Estimates for ideal, clean interfaces

ML-estimated r²SCAN+rVV10 run on Zr(10-11)/Ti5Si3(10-10) junction finished: work per unit area to separate the interface into two free surfaces = 3.98 J/m²
ML-estimated r²SCAN+rVV10 run on AgGaSe2(103)/LaOF(100) junction finished: work per unit area to separate the interface into two free surfaces = 0.58 J/m²
ML-estimated r²SCAN+rVV10 run on YRh2(110)/AuZn(110) junction finished: work per unit area to separate the interface into two free surfaces = 3.24 J/m²
ML-estimated r²SCAN+rVV10 run on HfTe2(0001)/Ag2SeO4(011) junction (remark: this method failed a lab check: work of separation) finished: work per unit area to separate the interface into two free surfaces = 0.42 J/m²
ML-estimated r²SCAN+rVV10 run on TaO2(100)/Ar(111) junction (remark: this method failed a lab check: work of separation) finished: work per unit area to separate the interface into two free surfaces = 0.16 J/m²
ML-estimated r²SCAN+rVV10 run on Ir(111) on Mo2C(110) (ζ-Fe2N structure) (remark: this method has passed no lab check, and failed one on pairs that react) finished: reversible work per unit area to separate the interface into two free surfaces = 4.65 J/m²
ML-estimated r²SCAN+rVV10 run on Hf(10-10)/NiSi(011) junction finished: work per unit area to separate the interface into two free surfaces = 5.2 J/m²
ML-estimated r²SCAN+rVV10 run on Mo3B2(100)/Ni3Se2(11-20) junction finished: work per unit area to separate the interface into two free surfaces = 4.9 J/m²
ML-estimated r²SCAN+rVV10 run on RhTe(10-11)/PbI2(0001) junction (remark: this method failed a lab check: work of separation) finished: work per unit area to separate the interface into two free surfaces = 0.29 J/m²
ML-estimated r²SCAN+rVV10 run on Cu2HgSiSe4(110)/CrBr3(0001) junction finished: work per unit area to separate the interface into two free surfaces = 0.23 J/m²
ML-estimated r²SCAN+rVV10 run on P42/nmc Nb4O5(100) on R-3m RbHoS2(11-20) (remark: this method failed a lab check: work of separation) finished: work per unit area to separate the interface into two free surfaces = 1.59 J/m²
ML-estimated r²SCAN+rVV10 run on Al(111) bonded to ZrO2(111) (baddeleyite structure) (remark: this method failed a lab check: a work of adhesion's change between two substrates) finished: reversible work per unit area to separate the interface into two free surfaces = 1.15 J/m²
ML-estimated r²SCAN+rVV10 run on P63/mcm Sc5Si3(0001) on Pm-3m Po(100) finished: work per unit area to separate the interface into two free surfaces = 2.19 J/m²
ML-estimated r²SCAN+rVV10 run on Fm-3m MgO(100) on C2/m HgCdO2(11-1) finished: work per unit area to separate the interface into two free surfaces = 0.88 J/m²
ML-estimated r²SCAN+rVV10 run on Ni3N(11-21)/AlB2-type YSi2(11-20) junction finished: work per unit area to separate the interface into two free surfaces = 3.27 J/m²
ML-estimated r²SCAN+rVV10 run on TbHg(100)/ScAuSn(110) junction (remark: this method failed a lab check: work of separation) finished: work per unit area to separate the interface into two free surfaces = 2.45 J/m²
ML-estimated r²SCAN+rVV10 run on MnAl(001)/MoP(0001) junction finished: work per unit area to separate the interface into two free surfaces = 4.75 J/m²
ML-estimated r²SCAN+rVV10 run on Nb(111)/K2Pt(111) junction (remark: this method failed a lab check: work of separation) finished: work per unit area to separate the interface into two free surfaces = 2.13 J/m²
ML-estimated r²SCAN+rVV10 run on MgB2(10-11)/ZnTe(110) junction (remark: this method failed a lab check: work of separation) finished: work per unit area to separate the interface into two free surfaces = 0.83 J/m²
ML-estimated r²SCAN+rVV10 run on CoSi2(111)/Tc(10-11) junction finished: work per unit area to separate the interface into two free surfaces = 4.41 J/m²
ML-estimated r²SCAN+rVV10 run on LiTl(110)/Zr9S2(001) junction finished: work per unit area to separate the interface into two free surfaces = 2.15 J/m²
ML-estimated r²SCAN+rVV10 run on Pb(001) on CaTiO3(100) (orthorhombic perovskite structure) (remark: this method failed a lab check: a work of adhesion's change between two substrates) finished: reversible work per unit area to separate the interface into two free surfaces = 0.41 J/m²
ML-estimated r²SCAN+rVV10 run on FePt(001)/PbTi3O7(001) junction (remark: this method failed a lab check: work of separation) finished: work per unit area to separate the interface into two free surfaces = 2.07 J/m²
ML-estimated r²SCAN+rVV10 run on Ti2GaC(0001)/BaSe3(100) junction (remark: this method failed a lab check: work of separation) finished: work per unit area to separate the interface into two free surfaces = 4.05 J/m²